Estimated by a model fitted to DFT

formula; symmetry; system; functional; result
Hf0.5Zr0.5O2 in hafnia's polar orthorhombic form, with Hf and Zr in alternate (001) planes; -; interstitial Na beside the O vacancy; ML-predicted HSE06; neutral-state association energy 1.17 eV
zinc-blende GaAs; F-43m; As monovacancy as a nearest neighbour of the Ba_Ga substitutional defect; ML-HSE06; reaction energy gain for Ba_Ga(-1) + v_As(+1) → Ba_Ga–v_As(0) 1.84 eV
InGaZnO4; P2/m; first-neighbour pair formed by Se on the O sublattice and a single Na atom replacing In, an ordered alloy; ML-estimated HSE06; complex binding energy for total charge +2 3.3 eV
alpha-quartz SiO2; -; complex of an extra, interstitial C atom and a F interstitial; surrogate HSE06; E_B (neutral) 3.85 eV
diamond cubic Si; Fd-3m; Ag at a Si site paired with Bi in place of one Si atom; ML-HSE06; binding energy (Fermi level at the valence band's top) 0.22 eV
β-Si3N4; -; Se_N-O_i pair; estimated HSE06; binding energy (positive if they attract) (Se_N(-1) + O_i(-2) → Se_N–O_i(-3)) -0.18 eV
4H-SiC; -; Ga on C's site next to Ge on Si's site; ML-HSE06; stabilization energy of the pair in Ga_C(0) + Ge_Si(0) → Ga_C–Ge_Si(0) 0.06 eV
zinc-blende InP; F-43m; Hf atom occupying an In site next to a Fe atom at an interstitial site; ML-HSE06; energy released by the reaction Hf_In(+1) + Fe_i(+1) → Hf_In–Fe_i(+2) -0.22 eV
monoclinic ZrO2; -; H interstitial in the first coordination shell of substitutional Si on the Zr site; estimated HSE06; binding energy (positive if they attract) (Fermi level at the conduction band's bottom) 0.63 eV
rock-salt MgO; -; Mg vacancy and S on the O sublattice side by side; surrogate HSE06; stabilization energy of the pair in S_O(+3) + v_Mg(+1) → S_O–v_Mg(+4) 6.01 eV
zinc-blende CdTe; -; In_Cd-W_Cd pair; surrogate HSE06; fixed-charge binding energy (q = +3) -0.44 eV
diamond-cubic Ge; Fd-3m; Co_i interstitial paired with a K interstitial; ML-estimated HSE06; binding energy (positive if they attract) (Co_i(+1) + K_i(+1) → Co_i–K_i(+2)) -0.17 eV
monoclinic HfO2; -; N on O's site next to P on Hf's site; surrogate HSE06; defect-pair binding energy for N_O(+4) + P_Hf(+1) → N_O–P_Hf(+5) 1.05 eV
bixbyite In2O3; -; Si on O's site next to Sn on In's site; estimated HSE06; defect-pair binding energy for Si_O(+4) + Sn_In(+1) → Si_O–Sn_In(+5) -0.89 eV
anatase TiO2; -; 1NN complex of one C atom in place of a host Ti atom with Zn substituting for Ti; ML-predicted HSE06; E_B (neutral) 0.82 eV
wurtzite AlN; -; first-neighbour pair formed by one Ni atom in an interstitial position and a single C atom replacing Al; estimated HSE06; binding energy (positive if they attract) (Fermi level at the conduction band's bottom) 2.63 eV
wurtzite GaN; -; Re on Ga's site next to interstitial F; surrogate HSE06; binding energy (positive if they attract) (Re_Ga(+2) + F_i(-1) → Re_Ga–F_i(+1)) 1.25 eV
zinc-blende SiGe; F-43m; Au at a Ge site paired with interstitial Co, an ordered alloy; ML-predicted HSE06; pair binding energy for a Fermi level at the conduction band's bottom 1.16 eV
zinc-blende ZnS; F-43m; Zn vacancy immediately neighbouring C occupying one Zn site; ML-estimated HSE06; binding energy of the complex formed via C_Zn(+2) + v_Zn(0) → C_Zn–v_Zn(+2) 0.94 eV
hafnon, HfSiO4; -; nearest-neighbor pair of an extra, interstitial nickel atom and tantalum on the silicon site; surrogate HSE06; fixed-charge binding energy for Ta_Si(-1) + Ni_i(-1) → Ta_Si–Ni_i(-2) 1.1 eV
BN; F-43m; extra Na atom between lattice sites and substitutional S on the N site on neighbouring sites; surrogate HSE06; energy gain upon S_N(+1) + Na_i(+1) → S_N–Na_i(+2) -0.95 eV
wurtzite ZnO; -; complex of Fe at a Zn site and Sn substituting for Zn; ML-predicted HSE06; binding energy evaluated at the conduction band's bottom 0.17 eV
cubic Y2O3; -; Ag in place of one Y atom next to substitutional N on the O sublattice; ML-HSE06; energy lowering upon pairing, Ag_Y(0) + N_O(+4) → Ag_Y–N_O(+4) 2.01 eV
In0.5Ga0.5As, with In and Ga in alternate (001) planes (the real alloy is mostly random); -; nearest-neighbour pair of the B-on-Ga substitution and the Si-on-Ga substitution; surrogate HSE06; energy gain upon B_Ga(0) + Si_Ga(+1) → B_Ga–Si_Ga(+1) -0.05 eV
fluorite CaF2; -; complex of substitutional sulfur on the fluorine sublattice and the fluorine vacancy; ML-predicted HSE06; binding energy (attraction positive) for S_F(-1) + v_F(0) → S_F–v_F(-1) 0.52 eV
rhombohedral LaAlO3; R-3c; C_Al-N_O pair; ML-predicted HSE06; binding energy (positive if they attract) (C_Al(+1) + N_O(-1) → C_Al–N_O(0)) 1.33 eV
sapphire (Al2O3); -; Lu on Al's site next to Sn on Al's site; ML-predicted HSE06; binding energy associated with Lu_Al(0) + Sn_Al(+1) → Lu_Al–Sn_Al(+1) 0.09 eV
bulk 2H-WS2; -; nearest-neighbour configuration of Ga on the S sublattice and substitutional Y on the W site; estimated HSE06; binding energy (positive if they attract) (Ga_S(+1) + Y_W(0) → Ga_S–Y_W(+1)) 1.2 eV
cubic BAs; F-43m; nearest-neighbor pair of selenium at an arsenic site and carbon replacing an arsenic atom; ML-estimated HSE06; fixed-charge binding energy for C_As(-1) + Se_As(+1) → C_As–Se_As(0) 0.57 eV
bulk 2H-MoS2; -; Nb on the Mo site paired with substitutional Ta on the Mo sublattice; surrogate HSE06; stabilization energy of the pair in Nb_Mo(-1) + Ta_Mo(-1) + h⁺ → Nb_Mo–Ta_Mo(-1) -0.22 eV
quartz-type GeO2; -; substitutional Mg on the Ge site in the first coordination shell of the Zr-on-Ge substitution; surrogate HSE06; binding energy of the neutral pair 0.97 eV
diamond; -; one K atom in place of a host C atom as a nearest neighbour of Sn at a site normally held by C; ML-predicted HSE06; binding energy (positive if they attract) (Fermi level at the conduction band's bottom) 0.82 eV